ML estimates for materials that may not exist:

ML-r2SCAN+rVV10 gives Si₂Sb₄Se₂S₉ [P2₁2₁2₁] a bulk elastic modulus of 21.1 GPa. ML-hybrid DFT (HSE06) gives Cl on Se's site in AlSiSe3 [P-31m] (remark: further charges may be stable) an acceptor ionization energy (-/0) of 1.98 eV.